These calculated values have been blurred a little, so none is exact.

Property: binding energy (positive if they attract) (Fermi level at the conduction band's bottom); system: Li on Mg's site next to Li on Mg's site in MgO (Fm-3m); approximate HSE06 value: about -0.5 eV.
For a Zn–La defect pair (Zn_Al–La_Al) in sapphire (alumina) (remark: the host may rearrange around La_Al–Zn_Al(+2)), we find the approximate r²SCAN binding energy (positive if they attract) (La_Al(+1) + Zn_Al(+1) → La_Al–Zn_Al(+2)) to be about -0.39 eV.
In the case of Al on Hf's site next to S on O's site in monoclinic HfO2 (P21/c) (remark: a level of Al_Hf–S_O may be missing), the binding energy (positive if they attract) (Fermi level at mid-gap) from approximate HSE06 is 1.25 eV.
Applied to a vacancy–C defect pair (v_Ge–C_Ge) in Ge (germanium), approximate HSE06 gives the binding energy (positive if they attract) (C_Ge(0) + v_Ge(-3) → C_Ge–v_Ge(-3)) as about 0.24 eV.
At the approximate HSE06 level, the binding energy (positive if they attract) (Fermi level at the conduction band's bottom) for a vacancy–Mg defect pair (v_Al–Mg_Al) in corundum (alumina) (remark: Mg_Al–v_Al(-4) may not be converged; Mg_Al–v_Al can rearrange into a lower defect; v_Al can rearrange into a lower defect) is -1.0 eV.
Next is a Zn–Sb defect pair (Zn_Sn–Sb_Sn) in rutile tin dioxide (P42/mnm), where approximate HSE06 puts the binding energy (positive if they attract) (Sb_Sn(+1) + Zn_Sn(-2) → Sb_Sn–Zn_Sn(-1)) at 1.09 eV.
The value we adopt for the approximate PBE0 binding energy (positive if they attract) (F_O(-1) + Ti_Hf(-2) → F_O–Ti_Hf(-3)) of F on O's site next to Ti on Hf's site in HfSiO4 (I41/amd) (remark: the host may rearrange around F_O(-1)) is -0.7 eV.
The approximate PBE0 functional places the binding energy (positive if they attract) (Mg_Hf(+1) + Sn_Hf(0) → Mg_Hf–Sn_Hf(+1)) for a Sn–Mg defect pair (Sn_Hf–Mg_Hf) in monoclinic hafnium oxide (P21/c) (remark: the host may rearrange around Mg_Hf–Sn_Hf(+1); a lower state of Mg_Hf–Sn_Hf(+1) may be missing; the host may rearrange around Mg_Hf(+1)) at about 0.18 eV.
The approximate HSE06 functional places the binding energy (positive if they attract) (Mg_Hf(+1) + Ti_Hf(+1) → Mg_Hf–Ti_Hf(+2)) for Mg on Hf's site next to Ti on Hf's site in HfZrO4 (Pc, an ordered alloy) (remark: the host may rearrange around Mg_Hf–Ti_Hf(+2); the host may rearrange around Mg_Hf(+1); a lower state of Mg_Hf(+1) may be missing) at about 0.20 eV.
For the binding energy (positive if they attract) (Fermi level at mid-gap) for a Zn–S defect pair (Zn_Al–S_N) in AlN (aluminum nitride), the approximate HSE06 value is 0.70 eV.
In this work, the binding energy (positive if they attract) (S_O(-1) + Ta_Hf(-1) → S_O–Ta_Hf(-2)) for a Ta–S defect pair (Ta_Hf–S_O) in monoclinic hafnium oxide (P21/c) (remark: some electrons of S_O–Ta_Hf(-2) may be the host's own; a level of S_O–Ta_Hf may be missing) at the approximate PBE0 level is 0.89 eV.
For a vacancy–vacancy defect pair (v_Si–v_Si) in 4H-silicon carbide (P63mc) (remark: v_Si–v_Si(-2) can rearrange into a lower defect; v_Si can rearrange into a lower defect), the approximate r²SCAN binding energy (positive if they attract) (v_Si(-1) + v_Si(-1) → v_Si–v_Si(-2)) is -0.43 eV.
The binding energy (positive if they attract) (Hf_Al(+1) + N_i(-3) → Hf_Al–N_i(-2)) that approximate HSE06 assigns to a N–Hf defect pair (N_i–Hf_Al) in AlN (aluminum nitride) is about 2.88 eV.
The binding energy (positive if they attract) (Al_Hf(-1) + N_O(+3) → Al_Hf–N_O(+2)) that approximate PBE0 assigns to a N–Al defect pair (N_O–Al_Hf) in baddeleyite-type hafnium oxide (remark: the host may rearrange around N_O(+3)) is about 2.97 eV.
For an O–C defect pair (O_S–C_S) in tungstenite (tungsten disulfide) (P63/mmc) (remark: C_S–O_S(0) has its parts in two layers), the binding energy (positive if they attract) (C_S(0) + O_S(0) → C_S–O_S(0)) expected from approximate HSE06 is 0.3 eV.
The value we adopt for the approximate HSE06 binding energy (positive if they attract) (Fermi level at the conduction band's bottom) of a Zr–Ca defect pair (Zr_Y–Ca_Y) in cubic yttrium oxide is about -0.78 eV.
For reference, the approximate r²SCAN binding energy (positive if they attract) (C_O(+4) + H_i(+1) → C_O–H_i(+5)) for a H–C defect pair (H_i–C_O) in monoclinic gallium oxide (remark: C_O–H_i(+5) may not be converged; the host may rearrange around C_O–H_i(+5)) is about -1.26 eV.
At the approximate PBE0 level, the binding energy (positive if they attract) (C_O(-2) + Si_Hf(0) → C_O–Si_Hf(-2)) for a Si–C defect pair (Si_Hf–C_O) in HfZrO4 (HZO) (Pc, an ordered alloy) is 1.37 eV.
